Estimates for ideal, clean interfaces

Formula, Functional, Remark, Ideal work of separation [J m⁻²]
tetragonal TaAs(103)/rhombohedral RbLaS2(0001) junction, estimated r²SCAN+rVV10, this method failed a lab check: work of separation, 0.37